{"compound": "Sr₄RhAl₃", "space_group": "No. 123", "method": "ML-r²SCAN", "K/G": 1.74}
{"compound": "MnIrP", "space_group": "No. 216", "method": "ML-r²SCAN", "imaginary part of the dielectric constant due to interband transitions at 1 eV": 21.2}
{"compound": "Ag5TcO6", "space_group": "C2/m", "method": "ML-r²SCAN", "electronic band gap at the r2SCAN level without SOC [eV]": 0.24}
{"compound": "Zn₂₃Cr₇ZrSnN₃₂", "space_group": "No. 8", "method": "ML-r²SCAN", "modulus of elasticity [GPa]": 179}